Estimated by a model fitted to DFT

| crystal | theory | remark | W_sep [J/m^2] |
|---|---|---|---|
| Fe (110)–ZrSi (210) interface | surrogate r2SCAN+rVV10 | this method has passed no lab check, and failed one on pairs that react | 3.7 |
| B1 MgO (100) deposited on cubic Rb2Te (110) | surrogate r2SCAN+rVV10 | - | 0.3 |
| Fm-3m NbN(100) on Fm-3m NaH(100) | surrogate r2SCAN+rVV10 | this method failed a lab check: work of separation | 0.7 |
| trigonal Co2AlSi2 (01-11) deposited on orthorhombic HfSi2 (021) | surrogate r2SCAN+rVV10 | - | 2.6 |
| Ta(110) on VN(110) (rock salt structure) | surrogate r2SCAN+rVV10 | this method has passed no lab check, and failed one on pairs that react | 4.7 |
| fcc Cu (100) deposited on tetragonal Hf2Ge (112) | surrogate r2SCAN+rVV10 | - | 3.3 |
| orthorhombic FeB (210) deposited on oP10-CrB4 (101) | surrogate r2SCAN+rVV10 | - | 3.6 |
| PbFCl-type LaSF (001) deposited on antifluorite K2Te (111) | surrogate r2SCAN+rVV10 | - | 0.2 |
| cubic SrPd2 (100) deposited on MAX-phase Zr2InN (0001) | surrogate r2SCAN+rVV10 | - | 3.3 |
| Cmcm TiSi2(021) on Cmcm LaRh(111) | surrogate r2SCAN+rVV10 | - | 2.8 |
| face-centered cubic Au (100) deposited on cubic Fe (111) | surrogate r2SCAN+rVV10 | - | 3.3 |
| tetragonal FeGa3 (111) deposited on cubic ZnTe (111)B | surrogate r2SCAN+rVV10 | - | 1.3 |
| orthorhombic WP2 (021) deposited on tetragonal Cs2HgO2 (110) | surrogate r2SCAN+rVV10 | this method failed a lab check: work of separation | 0.5 |
| hexagonal WC (10-10) deposited on cubic LaP (100) | surrogate r2SCAN+rVV10 | this method failed a lab check: work of separation | 1.8 |
| P42/mnm MoO2(100) on I4/mmm Rb2HgO2(101) | surrogate r2SCAN+rVV10 | this method failed a lab check: work of separation | 0.4 |
| Fm-3m Co2MnSn(100) on Im-3m Na(111) | surrogate r2SCAN+rVV10 | - | 1.6 |
| cubic FeRh (100) deposited on cubic MgAg (100) | surrogate r2SCAN+rVV10 | - | 3 |
| Pm-3m FeNi3(111) on P63/mmc Pt2B(10-10) | surrogate r2SCAN+rVV10 | - | 4 |
| Fm-3m PtSn2(111) on P6/mmm VB2(10-11) | surrogate r2SCAN+rVV10 | - | 1.5 |
| fluorite-type PtIn2 (111) deposited on β-Li3Sb (111) | surrogate r2SCAN+rVV10 | this method failed a lab check: work of separation | 1.3 |
| tetragonal MoSi2 (001) deposited on cubic KMgF3 (100) | surrogate r2SCAN+rVV10 | this method failed a lab check: work of separation | 0.5 |
| Pm-3m TiRu(110) on P4/mmm TiAl(110) | surrogate r2SCAN+rVV10 | - | 4 |
| AgMg (110)–tetragonal zirconia-type HfO2 (101) interface | surrogate r2SCAN+rVV10 | this method failed a lab check: a work of adhesion's change between two substrates | 1 |
| tetragonal Hf3Si2 (100) deposited on orthorhombic Ni2Si (100) | surrogate r2SCAN+rVV10 | - | 5 |
| Pm-3m Ba3SnO(100) on Pnma TiSi(001) | surrogate r2SCAN+rVV10 | - | 1.5 |
| P-6m2 ZrTe(11-20) on R-3 YI3(0001) | surrogate r2SCAN+rVV10 | this method failed a lab check: work of separation | 0.4 |
| AgMg (110)–CaCO3 (10−14) interface | surrogate r2SCAN+rVV10 | this method failed a lab check: a work of adhesion's change between two substrates | 0.7 |
| I4/mcm W2B(101) on Fm-3m PbSe(110) | surrogate r2SCAN+rVV10 | this method failed a lab check: work of separation | 2 |
| CrB-type NiB (110) deposited on rhombohedral CaSnF6 (11-20) | surrogate r2SCAN+rVV10 | this method failed a lab check: work of separation | 0.8 |
| D0a Cu3Al (100) deposited on triclinic Te3SeO8 (001) | surrogate r2SCAN+rVV10 | this method failed a lab check: work of separation | 0.6 |
| Fm-3m Cu(111) on Fd-3m Ge(100) | surrogate r2SCAN+rVV10 | this method failed a lab check: work of separation | 2.1 |
| CrSi2-type TaGe2 (10-10) deposited on CaF2-type NiSi2 (111) | surrogate r2SCAN+rVV10 | - | 2.4 |